Output of a DFT surrogate for real and hypothetical materials (not simulated directly).

## Bi (space group R-3m), dilute Sc solute
ML-r²SCAN+rVV10 results
dissolution energy from the elemental solute: -0.10 eV

## Ca2MgMoO6 (space group C2/m)
ML-r²SCAN0 results
static dielectric constant: 22.7

## YRhFe2 (space group Cmcm), (010) surface
an ML model of the study of adsorption in HSE06 (starting from r²SCAN's structures) results
HSE06 ΔE_ads(H): -0.71 eV

## MnWSi2(10-1) (space group P21)
ML-DFT-r2SCAN results
E_vac − EF: 4.62 eV

## CsInCu5Ni5S6 (space group P-1)
ML-r²SCAN+D4 results
heat of formation: -0.41 eV atom⁻¹

## a-Si–Te–Se–S (20 at.% Si, 39 at.% Te, 31 at.% Se and 10 at.% S)
ML-r²SCAN+rVV10 results
remark: a learned potential made the glass
energy of formation from the elements: -0.19 eV atom⁻¹

## BaZr3Zn2Ni27Pt6 (space group C2/m)
ML-DFT-r2SCAN results
heat of formation: -0.25 eV atom⁻¹

## Ni2TeAsSe2 (space group I4/mmm)
ML-DFT-r2SCAN results
estimated bandgap: 0.00 eV

## Cmcm TiSi2(010)/Pnma Sb2Se3(100) Schottky contact
ML-r²SCAN+rVV10 with HSE06 band edges results
remark: this method failed a lab check
electron Schottky barrier: 0.41 eV

## ordered CuIn0.5Ga0.5S2 (space group I-4), Sn_{In}
ML-DFT-HSE06 results
remark: further charges may be stable
acceptor ionization energy (0/-): 1.56 eV

## Mg5PtAu2 (space group Pbam), neutral Mg vacancy, Mg-rich
ML-DFT-r2SCAN results
formation energy E_f: 1.16 eV

## Ag2NiSiTe4 (space group P1)
ML-r²SCAN, quasi-harmonic to first order results
r²SCAN orientation-averaged coefficient of linear thermal expansion at 300 K: 10.1 ppm/°C

## a-AlTaWOx (Al:Ta:W = 52:39:9)
ML-r²SCAN+rVV10 results
remark: a learned potential made the glass
energy of formation from the elements: -3.00 eV atom⁻¹

## C13H13F3N2O2 (space group P-1), (211) surface
ML-r²SCAN+rVV10 results
γ_surf: 0.14 J m⁻²

## amorphous Si74B14Li12 oxide
ML-r²SCAN+rVV10 results
remark: a learned potential made the glass
energy of formation from the elements: -2.88 eV atom⁻¹

## Nb12InPbSn4C6 (space group P-6)
ML-DFT-r2SCAN results
shear modulus: 75 GPa

## Al3Sc(111) bonded to Nb-terminated NbB2(0001)
ML-r²SCAN+rVV10 results
remark: this method failed a lab check
interfacial cleavage energy: 4.02 J m⁻²

## RuGeTe6 (space group C2/m), Ge–Ru antisite pair, charge: 0
ML-r²SCAN+rVV10 results
swap energy ΔE_swap for two nearby atoms: 1.64 eV

## Hf6Cr6Ni9Pt5Rh2 (space group Cmcm)
ML-r²SCAN, quasi-harmonic to first order results
r²SCAN orientation-averaged coefficient of linear thermal expansion at 300 K: 9.5 ppm/°C

## CrCo2ZnC (space group P4/mmm), V_{Cr}^0, in the chromium-rich limit
ML-DFT-r2SCAN results
formation energy E_f: 1.55 eV

## La2RhPt7Ge (space group Amm2)
ML-DFT-r2SCAN results
plasma frequency ωp: 3.48 eV

## ZnIn2SnAs3P (space group P-1), V_{In}
ML-DFT-HSE06 results
remark: further charges may be stable
(+/0) donor level above the valence band: 0.71 eV

## ZrCd2(101) (space group P21/m)
ML-DFT-r2SCAN results
γ_surf: 1.12 J m⁻²

## Al(111) bonded to SnO2-terminated BaSnO3(001)
ML-r²SCAN+rVV10 with HSE06 band edges results
electron Schottky barrier: -0.53 eV